{"formula": "orthorhombic Hf2PtN(010) slab", "sg": "#63", "xc": "an ML model of the study of adsorption in HSE06 (starting from r2SCAN's structures)", "E_ad of N using HSE06 [eV]": -0.83}
{"formula": "triclinic Co13Ca2(1-21) slab", "sg": "#2", "xc": "ML-DFT (r2SCAN)", "ΔE_O* (r2SCAN) [eV]": -1.54}
{"formula": "tetragonal Fe5Ir4(301) slab", "sg": "#139", "xc": "an ML model of the study of adsorption in HSE06 (starting from r2SCAN's structures)", "E_ad of H using HSE06 [eV]": -0.79}
{"formula": "cubic Au2FeAl(110) slab", "sg": "#225", "xc": "ML-BEEF-vdW, on RPBE's structures", "energy of adsorption E_ad of hydrogen at the BEEF-vdW level [eV]": -0.03}
{"formula": "tetragonal AgCuCdSiS4(110) slab", "sg": "#82", "xc": "an ML model of the study of adsorption in HSE06 (starting from r2SCAN's structures)", "HSE06 adsorption energy of CO [eV]": -0.62}
{"formula": "tetragonal Ho6Ge3Ir11Os2(001) slab", "sg": "#99", "xc": "an ML model of the study of adsorption in HSE06 (starting from r2SCAN's structures)", "HSE06 adsorption energy of CO [eV]": -1.83}
{"formula": "CaYSi2", "sg": "Pmmn", "case": "(102) surface", "xc": "ML-RPBE", "adsorption energy of CO calculated with the RPBE functional [eV]": -0.93}
{"formula": "VHfB3", "sg": "Cmcm", "case": "(010) surface", "xc": "ML-RPBE", "RPBE-calculated hydrogen adsorption energy ΔE_H* [eV]": -0.90}